Sr<sub>2</sub>AlSi (strontium aluminum silicide) (P2<sub>1</sub>/m, #11) / ML-r²SCAN / magnetization M 0.024 μB per atom
intermetallic MgAuBi (Cmmm, #65) / ML-r²SCAN / density of states at the Fermi level with spin-orbit coupling 0.324 per eV per atom
intermetallic BaIrSnGa (R3m, #160) / ML-r²SCAN / α<sub>s</sub> (opaque sample) 46.4 %
Ba<sub>3</sub>In<sub>2</sub>LaLi<sub>9</sub>Mg<sub>3</sub>Sn<sub>6</sub> (C2/m, #12) / ML-r²SCAN / intensity reflection coefficient at 650 nm 47.2 %
amorphous W<sub>34</sub>Ni<sub>26</sub>Fe<sub>21</sub>B<sub>19</sub> alloy / ML-r²SCAN (remark: a learned potential made the glass) / mean coordination number 12.0
intermetallic YZn<sub>4</sub>In (F-43m, #216) / ML-r²SCAN / intensity reflection coefficient at 550 nm 77.4 %
intermetallic La<sub>4</sub>Rh<sub>2</sub>Co<sub>5</sub> (P2/m, #10) / ML-r²SCAN / visible light transmittance of a 10 nm film 18.9 %
(11-20) B<sub>2</sub>O<sub>8</sub>Si<sub>2</sub>Sr surface (P3m1, #156) / ML-r²SCAN / energy of filled surface states above the top of the valence band 0.80 eV
MgMn<sub>2</sub>P<sub>2</sub> (magnesium manganese phosphide) (P-3m1, #164) / ML-r²SCAN and PBEsol+U / integrated intensity of the strongest infrared absorption band 1303 km/mol
Ge<sub>3</sub>La<sub>2</sub>MgPd<sub>4</sub> (P-4m2, #115) / ML-r²SCAN / real part of the dielectric constant at a wavelength of 633 nm -2.6
intermetallic Y<sub>5</sub>Ti<sub>2</sub>Zn<sub>3</sub>Rh<sub>9</sub> (I4<sub>1</sub>md, #109) / ML-r²SCAN / ρλ 26.0 ×10⁻¹⁶ Ω m²
Sr4SbPO (I4mm) / ML-r²SCAN+rVV10 / largest gap in the vibrational density of states (VDOS) 26 cm-1